Machine-learning estimates, not calculations

When the As_Zn-B_In complex in InGaZnO4 (P2/m) (an ordered alloy) is calculated with ML-HSE06, the binding energy (positive if they attract) (Fermi level at mid-gap) is 0.51 eV.
We ran surrogate HSE06 on interstitial H next to interstitial N in germanium and found that its binding energy (positive if they attract) (H_i(+1) + N_i(-1) → H_i–N_i(0)) is 2.24 eV.